Formula & Symmetry & Method & Shear modulus [GPa] \\
\hline
HfMg$_{4}$ & No. 87 & ML-r²SCAN & 27.5 \\
SiRhCoSn & No. 119 & ML-r²SCAN & 62 \\